* Y11Sb3O24 in P1: ML-r2SCAN hole eff. mass 8.8 mₑ
* HgCl₂ in Pnma: ML-r2SCAN+rVV10 hole eff. mass 2.41 mₑ
* MgTi₄Fe₂Sn₃O₁₈ in C2/c: ML-r2SCAN+U hole eff. mass 4.7 mₑ
* CaGaI2Br2 in C2: ML-r2SCAN+rVV10 hole eff. mass 2.62 mₑ
* SrMg₂O₃ in P-3m1: ML-r2SCAN, averaged at 300 K, over all directions average hole effective mass 1.62 mₑ
* La₆Ti₁₃ZnO₃₆ in C2/m: ML-r2SCAN hole eff. mass 5.2 mₑ
* Cs₄Rb₆H₅I₅O₅ in C2/m: ML-r2SCAN hole eff. mass 10.0 mₑ
* C₁₃H₁₃AgN₂O₂S in P-1: ML-r2SCAN+rVV10 hole eff. mass 6.9 mₑ